| Formula | Symmetry | Case | Theory | Remark | Result |
|---|---|---|---|---|---|
| Al2Zn3 | R-3m | (0001) surface plane | ML-r²SCAN | - | H adsorption energy (r2SCAN) 0.47 eV |
| In0.0625Al0.125Ga0.8125As–Al0.5Ga0.5As0.5625P0.4375 heterointerface, strained to GaAs (001) | - | - | ML-HSE06+SOC | this method failed a lab check | Ec(second layer) - Ec(first layer) 0.13 eV |
| orthorhombic LaCrO3 (100)/cubic Ca3BiN (100) heterojunction | - | - | ML-r2SCAN+rVV10 with HSE06 band edges | - | Ev(film) - Ev(substrate) -3.37 eV |
| O7Se2SrZn | Ama2 | - | ML-r²SCAN | - | electronic part of the relative permittivity (εel) 3.16 |